Estimates, from a fitted model

Columns: ML-estimated band gap [electron-volts]; ML-estimated atomic volume [Å³]; ML-estimated shear modulus [GPa]
Sr2InO3Cl: 3.79, 17.06, 40
CuFe<sub>3</sub>Se<sub>3</sub>: 0.78, 17.98, 21
Cd<sub>0.09</sub>Ga<sub>0.91</sub>Sb<sub>0.8</sub>Te<sub>0.2</sub>: 0.84, 28.9, 28
KGdBr<sub>4</sub>: 4.91, 33.7, 7.8
Ca<sub>3</sub>AlAs<sub>3</sub>: 1.43, 24.8, 32
ZnW<sub>0.9</sub>Mo<sub>0.1</sub>O<sub>4</sub>: 3.49, 11.29, 51
AuH<sub>12</sub>I<sub>3</sub>O<sub>6</sub>: 2.40, 13.71, 6.5
Hg<sub>0.25</sub>Cd<sub>0.75</sub>S: 1.80, 25.1, 17
Rb<sub>1.99</sub>Cs<sub>0.01</sub>CdCl<sub>4</sub>: 4.94, 31.2, 8
N2TeSeSBr2: 2.03, 25.8, 7.2
KNbS<sub>3</sub>: 1.19, 23.8, 17
KAsSe0.09S2.91: 2.20, 26.5, 8
KBa<sub>2</sub>Cl<sub>5</sub>: 7.55, 30.6, 12
TaHO<sub>2</sub>: 3.38, 9.38, 74
PO<sub>2.6</sub>F<sub>0.4</sub> [No. 221]: 7.89, 13.81, 23
TaCu<sub>0.75</sub>Au<sub>2.25</sub>Se<sub>4</sub>: 1.77, 24.8, 16
Zr2Tl3P3Se10: 1.34, 27.0, 13
Ge<sub>0.05</sub>Pb<sub>0.95</sub>Se<sub>0.9</sub>S<sub>0.1</sub>: 0.27, 28.2, 26
K<sub>4</sub>Cd<sub>6</sub>Ni<sub>2</sub>Se<sub>3</sub>O<sub>16</sub>: 3.29, 14.99, 28
Na<sub>2</sub>O<sub>6</sub>TeZr: 3.64, 11.91, 90
Gd<sub>3</sub>Mg<sub>0.5</sub>SiSe<sub>0.04</sub>S<sub>6.96</sub>: 2.80, 21.3, 32
Ca<sub>0.04</sub>Ba<sub>2.96</sub>MnSb<sub>2</sub>O<sub>9</sub> [No. 15]: 2.64, 14.52, 52
EuPtS<sub>3</sub>: 0.88, 20.4, 31
InSbSe<sub>4</sub>: 1.16, 26.5, 14
TaTe<sub>4</sub>Ag<sub>3</sub>: 1.65, 30.9, 10
Hf<sub>0.5</sub>Sn<sub>0.5</sub>O<sub>2</sub>: 4.83, 11.83, 100
Sn<sub>0.24</sub>Pb<sub>0.76</sub>Se: 0.06, 28.4, 26
Tm<sub>2</sub>HgC<sub>8</sub>O<sub>8</sub>: 3.38, 14.04, 20
CuSi<sub>2</sub>O<sub>5</sub>: 3.59, 12.02, 41
Ba<sub>2</sub>GaSbO<sub>5</sub>: 3.48, 17.36, 34
LaRuS<sub>2</sub>O: 0.61, 17.55, 41
Hg<sub>4</sub>Ge<sub>6</sub>As<sub>3</sub>WO<sub>22</sub>: 3.34, 14.93, 23